Mg7Ti24Cu in Pmmm
functional: ML-r2SCAN
shear modulus: 42.2 GPa

WAlSr3N5 in P1
functional: ML-r2SCAN
shear modulus: 41.2 GPa

V2La4Fe8SrO24 in P-3m1
functional: ML-r2SCAN+U
shear modulus: 77 GPa

TiCeSe4 in P-3m1
functional: ML-r2SCAN+D4
shear modulus: 15.8 GPa